Estimates, from a fitted model

Columns: ML-estimated volume per atom [Å³/atom]; ML-estimated Debye temperature [kelvins]; ML-estimated highest optical phonon frequency [cm⁻¹]; ML-estimated shear modulus [GPa]; ML-estimated formation enthalpy per atom [eV/at.]
CdH11C9Br2NO6 11.8 240 3200 6.7 -0.52
ytterbium zinc chloride (Yb0.9Zn2Cl0.1) 20 240 210 29.6 -0.44
Pr2Te0.3S0.7O2 19.5 320 470 47.3 -3.4
Tb3GaCoSe7 [P63] 23 240 270 28.7 -1.5
Sm2(CrO4)3 15.0 320 980 24.9 -2.4
TlB3S5 19.2 230 970 13.6 -0.49
Sr5P3O12H 13.7 420 1600 38.5 -3.1
barium cerium iron sulfide (BaCe2FeS5) 24 270 360 31.4 -2.0
CsCu2O10Ta3 13.3 360 890 65 -2.5
SbS2 24 220 430 17.9 -0.25
Cd2Y4C4S3N6O4 16.7 290 1900 24.1 -1.5
K2Ce5Ga7 27 210 200 23.8 -0.54
HfMn11Y 14.4 390 330 71 -0.11
AlH10N2Cl5O [Pbcn, No. 60] 13.3 280 2900 7.6 -1.0
palladium oxide (Pd16O7) 12.9 250 490 39.2 -0.31
Cs2SnF6 19.8 170 560 9.5 -3.0
Ge0.96Si0.04Se2 28 180 380 12.8 -0.35
Ag2H12C3O3Br2N6 11.5 220 3500 6.9 -0.44
CeH10C2Br3O3 13.1 230 3200 8.4 -1.0
K2TeH6SO10 11.8 310 2600 13.2 -1.4
LaB5Be2O11 10.1 640 1500 59 -3.0
BaNa2MnV2O8 13.6 390 920 34.9 -2.6
Na12H9SeBr3O11 14.4 310 2400 13.6 -1.5
NaTa4Tl3P2O17 [Ama2, No. 40] 14.5 340 1200 46.4 -2.6